These calculated values have been blurred a little, so none is exact

Calculations on a vacancy of O next to interstitial H in monoclinic ZrO2 [P21/c] with approximate HSE06 hybrid DFT yield a binding energy of the complex (V_O× + H_i′ ⇌ (V_O–H_i)′, isolated defects minus complex) of 0.6 eV.
Calculations on Ca on Hf's site next to S on O's site in monoclinic HfO2 [P21/c] with approximate HSE06 hybrid DFT yield a transition level (0/2+) below E_c of 3.75 eV.
With approximate r2SCAN meta-GGA, we obtain for Ge migration by the interstitial mechanism in SiC [F-43m] (3C, charge 0) a 3D migration barrier of 1.77 eV.
Calculations on gallium substituting for aluminum neighboring an aluminum vacancy in θ-alumina with approximate HSE06 hybrid DFT yield a double acceptor level (2−/−) above E_v of 1.33 eV.
With approximate HSE06 hybrid DFT, we obtain for hafnium substituting for aluminum neighboring titanium substituting for aluminum in wurtzite aluminum nitride [#186] a binding energy of the complex (Hf_Al• + Ti_Al× ⇌ (Hf_Al–Ti_Al)•, isolated defects minus complex) of 0.46 eV.
With approximate HSE06 hybrid DFT, we obtain for In on Ga's site next to interstitial Be in wurtzite GaN [P63mc] a binding energy of the complex (neutral pair from neutral constituents, isolated defects minus complex) of 0.41 eV.